# Values estimated by a neural network for real and hypothetical materials

ML-HSE06 run on PtSr4Te in Pnma, orthorhombic finished: predicted VBM–CBM gap = 0.00 eV
ML-HSE06 run on C12H12HgBr2N2 in P-1, triclinic finished: predicted VBM–CBM gap = 3.44 eV
ML-HSE06 run on In4Bi2O9 in Pbam, orthorhombic finished: predicted VBM–CBM gap = 3.67 eV
ML-GW (G0W0 from r²SCAN) run on Pd5Ag5Al6Ti4O20 in P-6m2, hexagonal finished: predicted VBM–CBM gap = 0.37 eV
ML-HSE06 run on InCsCl2F2 in P4/mmm, tetragonal finished: predicted VBM–CBM gap = 4.99 eV
ML-QSGW run on Na3Y3Sc6Si2GeS9 in Cm finished: predicted VBM–CBM gap = 0.82 eV
ML-HSE06 run on Mn3YBa2O7 in P-1, triclinic finished: predicted VBM–CBM gap = 1.28 eV
ML-HSE06 run on MgCaRb2Br6 in Cmcm, orthorhombic finished: predicted VBM–CBM gap = 5.28 eV